# Values estimated by a neural network for real and hypothetical materials

With ML-r²SCAN+rVV10, we obtain for MnNbO$_{3}$ (P$\bar{1}$, No. 2) (remark: without LO-TO splitting) a maximum zone-center phonon frequency (no LO-TO splitting) of 698 cm^-1.

With ML-r²SCAN+rVV10, we obtain for Mg3SbP (P21212) (remark: without LO-TO splitting) a maximum zone-center phonon frequency (no LO-TO splitting) of 364 cm^-1.

With ML-r²SCAN+rVV10, we obtain for Li$_{2}$InAlTe$_{4}$ (Pc, No. 7) (remark: without LO-TO splitting) a maximum zone-center phonon frequency (no LO-TO splitting) of 370 cm^-1.

Calculations on NiCu2Mn (P4/mmm) with ML-r2SCAN (remark: without LO-TO splitting) yield a maximum zone-center phonon frequency (no LO-TO splitting) of 269 cm^-1.

With ML-r2SCAN, we obtain for cubic Laves phase LaIr$_{2}$ (remark: without LO-TO splitting) a maximum zone-center phonon frequency (no LO-TO splitting) of 193 cm^-1.

With ML-r²SCAN+U, we obtain for Cu2NiBaO4 (#10) (remark: without LO-TO splitting) a maximum zone-center phonon frequency (no LO-TO splitting) of 631 cm^-1.

With ML-r²SCAN+rVV10, we obtain for Fr3InCuBr5 (Pnma) (remark: without LO-TO splitting) a maximum zone-center phonon frequency (no LO-TO splitting) of 176 cm^-1.

Calculations on wurtzite-stannite Ag$_{2}$HgSnSe$_{4}$ with ML-r²SCAN+rVV10 (remark: without LO-TO splitting) yield a maximum zone-center phonon frequency (no LO-TO splitting) of 231 cm^-1.